# Learned estimates of DFT results for possibly hypothetical materials (not first-principles results)

formula & space group & case & theory & result \\
\hline
LaNi2 & Fd-3m & (100) surface & ML-RPBE & adsorption energy of atomic hydrogen at the GGA-RPBE level -0.64 eV \\
CoGaGe2 & R-3m & (0001) surface & an ML model of the study of adsorption in HSE06+D4 (starting from r²SCAN's structures) & E$_{ads}$ of CO (HSE06+D4) -0.64 eV \\
In$_{4}$Ti$_{2}$Y(110) surface & I4/mmm & - & ML-RPBE & adsorption energy of atomic hydrogen at the GGA-RPBE level -0.48 eV \\
Au$_{5}$Mg$_{3}$(110) surface & P4/mmm & - & ML-RPBE & ΔE_OH* (RPBE) -0.38 eV \\
Hg$_{3}$BeSc$_{4}$CS$_{6}$(11$\bar{2}$0) surface & R$\bar{3}$ & - & ML-BEEF-vdW, on RPBE's structures & CO adsorption energy (BEEF-vdW) -0.72 eV \\
Zn2V2O7 & C2/m & (110) surface & ML-r2SCAN meta-GGA & H$_{2}$O adsorption energy (r2SCAN) -0.77 eV \\
Zr5Bi4 & I4/m & (001) surface & ML-RPBE & adsorption energy of atomic nitrogen at the GGA-RPBE level -1.72 eV \\
Sn$_{7}$Pt$_{8}$Co$_{6}$Er$_{7}$(001) surface & Amm2 & - & ML-RPBE & adsorption energy of atomic oxygen at the GGA-RPBE level -0.85 eV \\
Sn$_{2}$VGa$_{3}$(01$\bar{1}$1) surface & P$\bar{3}$m1 & - & ML-r2SCAN meta-GGA & E$_{ads}$(O) from r2SCAN -0.77 eV \\
WB$_{2}$Ti(0001) surface & P6$_{3}$/mmc & - & ML-RPBE & ΔE_OH* (RPBE) -1.90 eV \\
Ru$_{3}$MnPb$_{3}$CaO$_{12}$(10$\bar{1}$4) surface & R$\bar{3}$ & - & ML-BEEF-vdW, on RPBE's structures & energy of adsorption E$_{ad}$ of hydrogen at the BEEF-vdW level -0.92 eV \\
MoZr$_{2}$N(0001) surface & P6$_{3}$/mmc & - & ML-RPBE & adsorption energy of atomic carbon at the GGA-RPBE level 1.26 eV \\
SnMgAs$_{2}$(110) surface & I$\bar{4}$2d & - & ML-BEEF-vdW, on RPBE's structures & energy of adsorption E$_{ad}$ of oxygen at the BEEF-vdW level 0.14 eV \\
Co$_{3}$Zn$_{2}$Mg(001) surface & P4/mmm & - & ML-r2SCAN meta-GGA & E$_{ads}$(O) from r2SCAN -1.12 eV \\
SnAgMg$_{2}$(101) surface & P2$_{1}$/m & - & an ML model of the study of adsorption in HSE06+D4 (starting from r²SCAN's structures) & F adsorption energy (HSE06+D4) -2.12 eV \\
Sc$_{5}$Co$_{6}$As$_{10}$Pd$_{4}$(001) surface & I4/mmm & - & ML-r2SCAN meta-GGA & E$_{ads}$(Cl) from r2SCAN -1.07 eV \\